Estimated by a model fitted to DFT

KAgO (110) with a Nb$_5$N$_6$ (10-12) overlayer by estimated r2SCAN+rVV10 (remark: this method failed a lab check: work of separation) -> W$_{sep}$ 1.44 J/m²
RuAl$_2$ (111) with a BiO$_2$ (100) overlayer by estimated r2SCAN+rVV10 -> W$_{sep}$ 4.28 J/m²